Machine-learning estimates, not calculations

ML-estimated DFT-HSE06 run on monoclinic hafnium oxide, arsenic–vacancy complex (As_Hf–V_Hf) finished: association energy for neutral pair from neutral constituents (> 0 is attractive) = 2.46 eV
ML-DFT-HSE06 run on theta-alumina, fluorine–lithium complex (F_O–Li_i) finished: association energy for F_O′ + Li_i^{•} → (F_O–Li_i)^{×} (> 0 is attractive) = 1.44 eV